Rough figures, taken from calculations and perturbed at random

Crystal	Case	Method	Remark	Result
Si	Al substituting Si and migrating via a Si vacancy, q = -1, diamond-cubic	approximate HSE06	In r2SCAN, at the lowest form, the triplet lies only +0.06 eV from the closed shell before it relaxes, and it has a path only in the smaller cell	hopping barrier for long-range diffusion (in all three dimensions) 1.6 eV
wurtzite ZnO	nearest-neighbor pair of a V_Zn vacancy and Na substituting for Zn	approximate HSE06	the host may rearrange around Na_Zn–v_Zn(0); a level of Na_Zn may be missing	neutral complex dissociation energy 2.23 eV